| Formula | Symmetry | Case | Theory | Remark | Result |
|---|---|---|---|---|---|
| Si–Ga0.75In0.25As heterointerface on a (110) Si0.25Ge0.75 substrate | - | - | ML-HSE06 + spin-orbit coupling | this method failed a lab check | conduction band offset (In0.25Ga0.75As relative to Si) 0.2 eV |
| triclinic ordered Ca2Sn0.75Ge0.25O4 | No. 1 | - | ML-r2SCAN | - | isotopically pure average lattice thermal conductivity at 300 K (r2SCAN, BTE) 3 W/mK |
| CdP2 | P43212 | Se on P's site | an ML model of the study of a defect (r2SCAN, against HSE06's band edges) | further charges may be stable | defect formation energy at mid-gap under the most favorable growth conditions 1.3 eV |
| (0001) trigonal SrZr5AlIn4Pd2 surface | No. 156 | - | ML-r2SCAN | - | electron work function 2.3 eV |
| orthorhombic TlPbBrCl2 | No. 63 | - | ML-r2SCAN+rVV10 | - | CBM effective mass 0.5 m₀ |
| monolayer WSe2 on Zr(0001) | - | - | ML-r2SCAN+rVV10 | - | unrelaxed work of separation W_sep 1.8 J m⁻² |
| monoclinic ordered K0.5Na0.5Sn1.5Ge1.5P3 | No. 9 | - | ML-r2SCAN+rVV10 | - | CBM effective mass 0.5 m₀ |
| orthorhombic RbFrTe (rubidium francium telluride) | No. 62 | (001) surface plane | ML-PBEsol | - | ionization potential (IP) 2.9 eV |
| 2L-GeCr2Te4 | - | - | ML-r2SCAN+rVV10 | this method failed a lab check | work of adhesion (Wad) 0.35 J m⁻² |
| melt-quenched amorphous Te0.7Ge0.17Ta0.13O2.065 | - | - | ML-r2SCAN with HSE06's shift | a learned potential made the glass; this method failed a lab check | predicted Tauc gap 3.7 eV |
| Sr3La8Ti3Cu6O30 | R-3 | - | ML-r2SCAN | - | bulk modulus B0 166 GPa |
| orthorhombic Ca2SiO4 | No. 74 | - | ML-r2SCAN | - | effective mass of holes 2.7 m₀ |
| 1L arsenene supported on CoSi2(110) | - | - | ML-r2SCAN+rVV10 with HSE06 band edges | this method failed a lab check | Ec − EF at the interface 0.7 eV |
| cubic ordered BaTe0.25Se0.75 | No. 215 | Ba vacancy migration, ion charge: 2, path: the easiest | ML-HSE06 on a learned potential's paths | - | diffusion barrier 0.9 eV |
| Fm-3m PbS(100) on P42/mnm ZnF2(110) | - | - | ML-r2SCAN+rVV10 with HSE06 band edges | - | valence band offset (PbS relative to ZnF2) 5.0 eV |
| AlP/In0.3125Ga0.6875P on GaP(001) | - | - | ML-HSE06 + spin-orbit coupling | this method failed a lab check | conduction band offset (In0.3125Ga0.6875P relative to AlP) 0.5 eV |